Crystal & Space group & Theory & Result \\
\hline
intermetallic ZrAgZn$_2$ & P4/mmm, tetragonal & ML-DFT (r2SCAN) & 44 component of the elastic stiffness tensor in Voigt notation 67.1 GPa \\
NaI(100)/SrHCl(001) junction & - & ML-r2SCAN+rVV10 with HSE06 band edges & barrier height for electrons going from SrHCl to NaI -0.09 eV \\